Inset: Eu0.9Sr0.1CuSb (europium strontium copper antimonide); ML-estimated heat conductivity = 2.24 W/(m K).
Inset: Cs9Al3Se12Sb2; ML-estimated heat conductivity = 0.51 W/(m K).
Inset: P42/mnm ZrO1.85S0.15; ML-estimated heat conductivity = 3.50 W/(m K).
Inset: Ia-3 Tm1.95Ni0.05O3; ML-estimated heat conductivity = 4.97 W/(m K).
Inset: BaSc2GeSe6; ML-estimated heat conductivity = 1.18 W/(m K).